Machine-learning estimates, not calculations

* alpha-quartz SiO2 (P3_221), complex of a substitutional phosphorus impurity at the silicon site and the vanadium interstitial: surrogate HSE06 (remark: shallow levels aren't counted) transition level above valence band (0/-1) 6.64 eV
* Si2N2O (Cmc21), nearest-neighbour pair of a single Na atom replacing Si and Ge on the Si sublattice: estimated HSE06 (remark: shallow levels aren't counted) transition level for +1/0 relative to the VBM 0.83 eV